Estimates for ideal, clean interfaces

According to ML-predicted r2SCAN+rVV10, the Ag(001)/CeO2(111) interface (remark: this method failed a lab check: a work of adhesion's change between two substrates) has a work of separation of 0.93 J/m².
According to ML-predicted r2SCAN+rVV10, cubic ThGe(100)/rhombohedral Ba2BiSbO6(01-12) (remark: this method failed a lab check: work of separation) has a work of separation of 1.21 J/m².
At the ML-predicted r2SCAN+rVV10 level, hexagonal NiSb(10-10)/hexagonal VP(10-10) shows a work of separation of 1.16 J/m².
According to ML-predicted r2SCAN+rVV10, orthorhombic NiSb2(010)/SiO2(001) (P4_32_12) (remark: this method failed a lab check: work of separation) has a work of separation of 1.21 J/m².